amorphous La0.71Hf0.25Al0.04O1.63 was studied in ML-r2SCAN with HSE06's shift (remark: a learned potential made the glass; this method failed a lab check), where its predicted Tauc gap energy ET equals 5.20 eV.

The (110) surface of KAl3Ta (I4mm) was studied in ML-r2SCAN+rVV10, where its work function φ equals 3.32 eV.